Estimated by a model fitted to DFT

YPt3(100)/Hf2N2S(01-11) stack; ML-predicted r²SCAN+rVV10 (remark: this method failed a lab check: work of separation); work of separation 1.97 J/m²